Estimates, from a fitted model

# ML-estimated shear modulus [GPa]; ML-estimated melting point [K]
ZrV | 25 1666
Pr5Sn3 | 31 1868
Mn0.93Te1.98S0.02 | 24 1133
Tm2CaAl2O7 | 110 2075
HfSnFe2 | 90 1857
In0.63Tl0.07Al0.15Li0.15B2 | 90 1496
Rb0.8K0.2I | 5.3 864
Si2Br2O | 9 598
Co3Zn [Pnma] | 60 1351
Rb2Ga2Sb2O7 [P-3m1] | 18 1157
MgTa3Sn2Pt | 74 1716
Ce3GaO | 37 1589
K3GdTlF7 | 16 1047
Sm2SrIn2O7 | 68 2128
Mn3Si3As2O12 | 43 1282
Nb2CoN | 120 1874
V2GePt | 77 1718
ZnCoNiO3 | 65 1739
SmMnP2ClO6 | 35 1361
HfC0.9306N0.0594 [Fm-3m] | 200 3998
Si5Fe6Ru | 100 1558
Ru3O | 90 1661
Ce2.6La0.4InO0.87 | 35 1630
HgN | 21 697